# Predictions of a model fitted to DFT for materials that may not exist

## Mn9Zn2Si2Mo3N16 (space group I-42m, tetragonal), (112) face, from the bulk band edges
ML-HSE06 hybrid DFT results
VBM depth below vacuum: 4.78 eV

## ZnTa3Ru4 (space group Pmmm), (112) surface
ML-r2SCAN meta-GGA results
electron work function: 4.64 eV

## RaSb2O6 (space group P-31m, trigonal), Te incorporated on the Sb sublattice
ML-HSE06 hybrid DFT results
remark: further charges may be stable
E(+/0) - E_VBM: 3.75 eV

## RbPd2RhS6 (space group P-31m)
ML-r2SCAN+rVV10 results
estimated bandgap: 1.03 eV